Surrogate-model predictions

compound; theory; remark; work of separation [J/m²]
I4/mmm TiAl3(101) on F-43m TaRuSb(110); estimated r2SCAN+rVV10; this method failed a lab check: work of separation; 3.02
RbDyO2 (10-14) [R-3m] covered by titanium disilicide (021) [Cmcm]; estimated r2SCAN+rVV10; this method failed a lab check: work of separation; 1.11
SrAg5 (10-10) [P6/mmm] covered by zirconium monosilicide (001) [Cmcm]; estimated r2SCAN+rVV10; -; 2
RbNdSe2 (10-11) [R-3m] covered by scandium monosilicide (010) [Cmcm]; estimated r2SCAN+rVV10; this method failed a lab check: work of separation; 0.68
zinc (0001) coating on sodium tantalate (010); estimated r2SCAN+rVV10; this method failed a lab check: a work of adhesion's change between two substrates; 0.53
Ti2InN (0001) [P63/mmc] covered by MgAu (111) [Pm-3m]; estimated r2SCAN+rVV10; -; 3.3
P63/mmc WSe2(0001) on F-43m BAs(111)A; estimated r2SCAN+rVV10; -; 0.35
hafnium (0001) [P63/mmc] covered by NbRh3 (100) [Pm-3m]; estimated r2SCAN+rVV10; -; 5.93
Ti2AlC (0001) [P63/mmc] covered by Pd13Te3 (111) [Fd-3m]; estimated r2SCAN+rVV10; -; 4.3
alumina (01-12) [R-3c] covered by niobium arsenide (001) [I41md]; estimated r2SCAN+rVV10; this method failed a lab check: work of separation; 2.36
silica (110) [I-42d] covered by germanium dioxide (100) [P42/mnm]; estimated r2SCAN+rVV10; -; 1.3
ZrW2 (110) [Fd-3m] covered by molybdenum phosphide (10-10) [P-6m2]; estimated r2SCAN+rVV10; -; 4.24